Machine-learning estimates, not calculations

When a Mn3Ga (001)/Pb (110) junction is calculated with ML-estimated r2SCAN+rVV10, the work of separation W_sep is 1.8 J/m2.

When P63mc Ru7B3(10-10) on P42/mnm RuO2(100) is calculated with ML-estimated r2SCAN+rVV10, the work of separation W_sep is 3.2 J/m2.

When a bcc W (111)/TaC (100) junction is calculated with ML-estimated r2SCAN+rVV10, the work of separation W_sep is 3.44 J/m2.

We ran ML-estimated r2SCAN+rVV10 on a trigonal La2O3 (0001)/hexagonal MoTe2 (0001) junction and found that its work of separation W_sep is 0.4 J/m2.

When La(001) on Si3N4(10−10) (α-silicon nitride structure) is calculated with ML-estimated r2SCAN+rVV10 (remark: this method failed its lab check), the work of separation W_sep is 3.52 J/m2.

We ran ML-estimated r2SCAN+rVV10 on a K3As (0001)/BaZrO3 (100) junction and found that its work of separation W_sep is 0.86 J/m2.

We ran ML-estimated r2SCAN+rVV10 on a Nb2B3 (010)/RbCl (100) junction (remark: this method failed a lab check: work of separation) and found that its work of separation W_sep is 0.42 J/m2.

When a ZrW2 (100)/Cr3C2 (001) junction is calculated with ML-estimated r2SCAN+rVV10, the work of separation W_sep is 5.4 J/m2.

When a Gd2Ti2O7 (100)/NaI (100) junction is calculated with ML-estimated r2SCAN+rVV10, the work of separation W_sep is 0.48 J/m2.

When an YGa2 (10-11)/MnO2 (110) junction is calculated with ML-estimated r2SCAN+rVV10 (remark: this method failed a lab check: work of separation), the work of separation W_sep is 2.54 J/m2.

When Ibam SiSe2(010) on Immm Li2PdO2(001) is calculated with ML-estimated r2SCAN+rVV10, the work of separation W_sep is 0.25 J/m2.

We ran ML-estimated r2SCAN+rVV10 on Fm-3m Co(100) on Fm-3m LaP(100) (remark: this method failed a lab check: work of separation) and found that its work of separation W_sep is 2.22 J/m2.

We ran ML-estimated r2SCAN+rVV10 on the SiC (110) (zinc blende type)–Ir (001) interface (remark: this method failed its lab check) and found that its work of separation W_sep is 4.43 J/m2.

We ran ML-estimated r2SCAN+rVV10 on I4/m Ba2CaWO6(112) on P-3m1 La2O3(0001) and found that its work of separation W_sep is 1.39 J/m2.

We ran ML-estimated r2SCAN+rVV10 on a PdAs2 (100)/hexagonal Co (10-10) junction and found that its work of separation W_sep is 2.46 J/m2.

We ran ML-estimated r2SCAN+rVV10 on Fm-3m MgO(100) on R-3m TlBiS2(0001) and found that its work of separation W_sep is 0.22 J/m2.

When Pm-3m BaNbO3(100) on Fd-3m ZnAl2O4(100) is calculated with ML-estimated r2SCAN+rVV10 (remark: this method failed a lab check: work of separation), the work of separation W_sep is 2.71 J/m2.

We ran ML-estimated r2SCAN+rVV10 on a Zn (0001)/BaSiF6 (11-20) junction (remark: this method failed a lab check: work of separation) and found that its work of separation W_sep is 0.26 J/m2.

When an Ag3Sn (100)/ZnCl2 (100) junction is calculated with ML-estimated r2SCAN+rVV10 (remark: this method failed a lab check: work of separation), the work of separation W_sep is 0.62 J/m2.

We ran ML-estimated r2SCAN+rVV10 on a Th (111)/YCo5 (11-21) junction and found that its work of separation W_sep is 3.57 J/m2.

We ran ML-estimated r2SCAN+rVV10 on a Cr (110)/IrF3 (10-14) junction (remark: this method failed a lab check: work of separation) and found that its work of separation W_sep is 4.69 J/m2.

When a TaC (100)/BaGeF6 (10-10) junction is calculated with ML-estimated r2SCAN+rVV10 (remark: this method failed a lab check: work of separation), the work of separation W_sep is 0.74 J/m2.

When Pnma BiCuS2(001) on Fm-3m NaF(100) is calculated with ML-estimated r2SCAN+rVV10, the work of separation W_sep is 0.26 J/m2.

We ran ML-estimated r2SCAN+rVV10 on Pm-3m TbHg(111) on Cmcm ZrSi2(010) and found that its work of separation W_sep is 2.92 J/m2.